Surrogate-model predictions

Crystal & Space group & System & Method & Remark & Result \\
\hline
3C-SiC & #216 & P–N defect pair (P_Si–N_i) & ML-predicted DFT-HSE06 & shallow levels aren't counted & (0/+1) donor level above the valence band 1.21 eV \\
HfO2 & P21/c & Cr migration by the interstitial mechanism, monoclinic, charge +2 & estimated DFT-r2SCAN & - & migration barrier 2.96 eV \\
alpha-Al2O3 & - & Ca–Fe defect pair (CaAl–FeAl) & ML-DFT-HSE06 & shallow levels aren't counted & (0/+1) donor level above the valence band 0.97 eV \\